Predictions of a model fitted to DFT for real and hypothetical materials (not simulated directly)

## InAlN₂ [Pna2₁], interstitial P atom (Pᵢ)
an ML model of the study of a defect (r²SCAN, against HSE06's band edges) results
remark: further charges may be stable
defect formation energy for a midgap Fermi level, minimized over the allowed atomic chemical potentials: 4.91 eV